CaZn(VO4)(OH) (P212121, no. 19) by ML-r2SCAN → hole mass (along c) 3 m_e
Nb0.43Ti0.37Ba0.13Si0.07O2.085 glass by ML-r²SCAN+rVV10 (remark: a learned potential made the glass) → mean bond length 2.10 Å
Zn2SiO4 (P-1) by ML-r2SCAN → strongest infrared line 946 cm-1
C10H6F4Br2N2S (P-1) by ML-r²SCAN+rVV10 → cohesive energy with spin-orbit coupling 4.7 eV/atom